Machine-learning estimates, not calculations

Formula & Space group & System & Theory & Result \\
\hline
wurtzite AlN & - & vacancy of N next to interstitial Li & ML-estimated HSE06 & binding energy of the neutral pair 2.94 eV \\
ZB InP & - & As on In's site next to C on P's site & ML-predicted HSE06 & binding energy with pair and constituents neutral 1.49 eV \\
fluorite CeO2 & - & Al at a site normally held by Ce next to a single Ga atom replacing Ce & ML-predicted HSE06 & fixed-charge binding energy for Al_Ce(+1) + Ga_Ce(-1) → Al_Ce–Ga_Ce(0) 0.97 eV \\
bulk 2H-WS2 & - & Fe_W-La_W pair & surrogate HSE06 & binding energy of the -1 complex 0.27 eV \\
4H-SiC & P63mc & vacant Si site next to a single P atom replacing Si & surrogate HSE06 & binding energy evaluated at mid-gap 0.66 eV \\
monoclinic ZrO2 & P21/c & Fe_i interstitial beside niobium on the zirconium site & ML-HSE06 & pair binding energy (Nb_Zr(+1) + Fe_i(0) → Nb_Zr–Fe_i(+1)) 0.28 eV \\
zinc-blende AlAs & - & Si on Al's site next to interstitial C & ML-estimated HSE06 & binding energy (positive if they attract) (Fermi level at mid-gap) 0.51 eV \\
wurtzite ZnO & - & Ga_Zn-Mn_i pair & ML-predicted HSE06 & binding energy of the complex formed via Ga_Zn(+1) + Mn_i(+1) → Ga_Zn–Mn_i(+2) -0.52 eV \\
germanium & - & In at a site normally held by Ge directly beside substitutional Pt on the Ge site & ML-estimated HSE06 & complex binding energy for total charge 0 0.7 eV \\
α-quartz SiO2 & P3221 & substitutional As on the Si sublattice paired with substitutional Sb on the Si sublattice & estimated HSE06 & binding energy (positive if they attract) (As_Si(-1) + Sb_Si(+1) → As_Si–Sb_Si(0)) 2.02 eV \\
ferroelectric orthorhombic HfO2 & - & As occupying one Hf site with the F-on-O substitution as its nearest neighbour & surrogate HSE06 & complex binding energy with E_F at mid-gap 0.16 eV \\
MgO & Fm-3m & Re on Mg's site next to interstitial H & ML-HSE06 & binding energy of the pair in charge state 0 1.79 eV \\
β-Ga2O3 & - & complex of Mg occupying one Ga site and Se at a site normally held by O at nearest-neighbour separation & estimated HSE06 & defect-pair binding energy for Mg_Ga(+1) + Se_O(+4) → Mg_Ga–Se_O(+5) 3.25 eV \\
anatase TiO2 & - & Hf_Ti substitutional defect next to N on the O sublattice & ML-HSE06 & binding energy (positive if they attract) (Hf_Ti(0) + N_O(+5) → Hf_Ti–N_O(+5)) -0.13 eV \\
bromellite (BeO) & - & F on O's site next to interstitial Ni & ML-estimated HSE06 & binding energy (attraction positive) for F_O(+1) + Ni_i(0) → F_O–Ni_i(+1) 0.55 eV \\
alpha-Al2O3 & R-3c & 1NN complex of one Cl atom in place of a host O atom with an extra C atom between lattice sites & ML-estimated HSE06 & binding energy at E_F = mid-gap 0.36 eV \\
Hf0.5Zr0.5O2 in hafnia's polar orthorhombic form, with Hf and Zr in alternate (001) planes & - & Ge_Zr-La_Hf complex & ML-estimated HSE06 & binding energy of the complex formed via Ge_Zr(+1) + La_Hf(+1) → Ge_Zr–La_Hf(+2) 0.47 eV \\
alpha-quartz GeO2 & P3121 & O monovacancy paired with In at a site normally held by Ge at nearest-neighbour distance & ML-HSE06 & binding energy of the neutral pair 2.5 eV \\
zinc-blende CdTe & - & complex of Na occupying one Cd site and the Br_Te substitutional defect at nearest-neighbour separation & ML-HSE06 & binding energy, neutral complex from neutral partners 2.25 eV \\
crystalline InGaZnO4, with Ga and Zn ordered in rows & - & B on Ga's site next to Hf on Zn's site & ML-predicted HSE06 & binding energy evaluated at the valence band's top 0.04 eV \\
zinc-blende GaAs & F-43m & nearest-neighbour configuration of the Sr-on-Ga substitution and Ga at a site normally held by As & ML-estimated HSE06 & binding energy (positive if they attract) (Ga_As(0) + Sr_Ga(-1) → Ga_As–Sr_Ga(-1)) 0.55 eV \\
rhombohedral LaAlO3 & - & extra F atom between lattice sites paired with Mg occupying one Al site at nearest-neighbour distance & estimated HSE06 & stabilization energy of the pair in Mg_Al(0) + F_i(+1) → Mg_Al–F_i(+1) 1 eV \\
tetragonal stannous oxide & - & interstitial vanadium paired with C at the O position & ML-HSE06 hybrid DFT & binding energy (positive if they attract) (C_O(0) + vanadium_i(+1) → C_O–vanadium_i(+1)) 0.87 eV \\
Si2N2O & Cmc21 & nearest-neighbour configuration of a single S atom replacing O and As at a site normally held by O & ML-HSE06 & binding energy (positive if they attract) (As_O(-1) + S_O(-2) → As_O–S_O(-3)) -0.3 eV \\